Estimates, from a fitted model

# ML-estimated Debye temperature [kelvin]; ML-estimated Young's modulus [GPa]; ML-estimated volume per atom [Å³]
SrHg$_2$Te$_2$O, 148 40.9 27
CeNi$_4$Si$_2$, 374 179 14.0
Nd$_{0.8}$Ho$_{0.2}$, 161 45.5 33
PrMn$_4$Al$_8$, 475 174 15.7
NbSn$_{1.5}$Ni$_{0.5}$, 313 168 19.5
PSeTe, 149 23.7 29
La$_2$Ni$_{1.6533}$Co$_{0.0167}$Cd, 198 57 24
tetragonal ordered Si$_{0.5}$Sn$_{0.5}$MgP$_2$ (I-4), 384 83 23
GdSeP (P4/nmm), 295 111 22
O2InPd2, 285 122 13.1
tetragonal RhIr$_5$As (P4/mmm), 316 306 14.4
BaIn$_2$Ga$_9$, 244 70 22
monoclinic Sr$_2$CoP$_2$Se$_8$ (P2$_1$/c), 203 39.4 26
CoAlSeO$_6$, 550 185 10.6
Gd$_{0.96}$Nd$_{0.04}$Ni$_{0.72}$Bi$_{1.91}$, 181 76 25
Ag$_2$RhF$_5$, 190 33.5 13.7